| Crystal | Symmetry | System | Functional | Remark | Result |
|---|---|---|---|---|---|
| CaAg3Al2 | #12 | - | ML-DFT-r2SCAN | - | estimated E_gap 0.0 eV |
| La0.5Bi0.5Ga0.5Y0.5O3/lead metastannate heterostructure grown on LaInO3(001) | - | - | an ML model of a dielectric-dependent hybrid + SOC | this method failed a lab check | conduction band lineup (PbSnO3 measured from La0.5Bi0.5Ga0.5Y0.5O3) -1.0 eV |
| ZrRu5Zn4 | #123 | - | ML-DFT-r2SCAN | - | estimated E_gap 0.0 eV |
| silicon(100)/Ag3In interface | - | - | ML-DFT-r2SCAN | - | areal energy density of the interface 0.9 J/m² |
| GaIn3Sb4 | P-43m | In and Ga on each other's sites, charge: 0 | ML-r²SCAN+rVV10 | - | swap energy ΔE_swap for two nearby atoms -0.1 eV |
| HgMgZn(SH)S2Cl | #11 | - | ML-HSE06+D3 | - | estimated E_gap 2.7 eV |
| amorphous Al73Si23Ti4 oxide | - | - | ML-r²SCAN with HSE06's shift | a learned potential made the glass; this method failed a lab check | estimated optical band gap (Tauc) 4.5 eV |
| Sc3Ti4WOs4Pt4(311) slab | #225 | - | ML-DFT-r2SCAN | - | surface energy 2.3 J/m² |
| Li2HgGaGeSb | #157 | - | ML-DFT-r2SCAN | - | B_0 47 GPa |
| SnO2-La2O3-MgO-B2O3 glass (molar ratio 81.8:7.7:7.7:2.8) | - | - | ML-r²SCAN+rVV10 | a learned potential made the glass | mass density 6.2 g/cc |
| Ge2TaSb3O12 | #12 | - | ML-DFT-r2SCAN | - | B_0 177 GPa |
| SiO2/HfO2 (amorphous, oxide dipole layer with Al/C = 75/25) | - | - | ML-DFT-r2SCAN | a learned potential made the glass; this method failed a lab check; the HfO2 is largely crystalline | ΔV_th 0.08 V |
| Si0.71875Ge0.15625Sn0.125/Si0.78125Ge0.21875 on GaAs(110) | - | - | ML-HSE06 + SOC | this method failed a lab check | valence band lineup (Si0.71875Ge0.15625Sn0.125 measured from Si0.78125Ge0.21875) 0.1 eV |
| Zn3TeW2S6O3 | #81 | - | ML-r²SCAN, quasi-harmonic to first order | - | r²SCAN orientation-averaged coefficient of linear thermal expansion at 300 K 8 ×10⁻⁶ K⁻¹ |
| PCu16Al15Te16S16(20-3) slab | #5 | - | ML-DFT-r2SCAN | - | surface energy 0.4 J/m² |
| silica(001) [P41212]/sodium fluoride (100) interface | - | - | ML-r²SCAN+rVV10 with HSE06 band edges | - | valence band lineup (SiO2 measured from NaF) 0.2 eV |